Estimated by a model fitted to DFT

According to ML-estimated r2SCAN+rVV10, the P6$_3$/mmc MnSb(10$\bar{1}$0)/Im$\bar{3}$m Li(111) interface has a separation work of 1.8 J/m^2.

At the ML-estimated r2SCAN+rVV10 level, the P6$_3$/mcm Zr$_5$Ge$_3$(10$\bar{1}$0)/Cmcm InPO$_4$(001) interface (remark: this method failed a lab check: work of separation) shows a separation work of 3.1 J/m^2.

According to ML-estimated r2SCAN+rVV10, the I4/mcm Nb$_5$Si$_3$(100)/I4/mcm Fe$_2$B(001) interface has a separation work of 4.4 J/m^2.

According to ML-estimated r2SCAN+rVV10, the P$\bar{3}$m1 Ni$_2$In$_3$(01$\bar{1}$1)/P4$_2$/mnm Ti$_2$N(110) interface has a separation work of 3.1 J/m^2.

At the ML-estimated r2SCAN+rVV10 level, the Pm$\bar{3}$m TbMg(100)/P4/nmm SnO(001) interface (remark: this method failed a lab check: work of separation) shows a separation work of 1.8 J/m^2.

At the ML-estimated r2SCAN+rVV10 level, the P$\bar{3}$m1 Ag$_2$F(01$\bar{1}$1)/P6$_3$/mmc Pm(0001) interface shows a separation work of 2.9 J/m^2.

According to ML-estimated r2SCAN+rVV10, F-43m HoNiSb(110) on Pnma MoO3(100) has a separation work of 1.7 J/m^2.

According to ML-estimated r2SCAN+rVV10, P63/mmc YCuO2(11-22) on Pm-3m BaSnO3(100) has a separation work of 2.1 J/m^2.

At the ML-estimated r2SCAN+rVV10 level, the Fd$\bar{3}$m ZrW$_2$(111)/Cmcm YGe$_3$(010) interface shows a separation work of 4.5 J/m^2.

According to ML-estimated r2SCAN+rVV10, Pm-3m YAg(110) on I4/mmm Ba2ZrS4(001) (remark: this method failed a lab check: work of separation) has a separation work of 1.2 J/m^2.

At the ML-estimated r2SCAN+rVV10 level, Ca(111)/Nb-terminated NbB$_2$(0001) (remark: this method has passed no lab check, and failed one on pairs that react) shows an ideal work of separation (W$_{sep}$) of 2.1 J/m^2.

According to ML-estimated r2SCAN+rVV10, I4/mmm NbGa3(001) on R-3m RbLaO2(10-14) (remark: this method failed a lab check: work of separation) has a separation work of 0.9 J/m^2.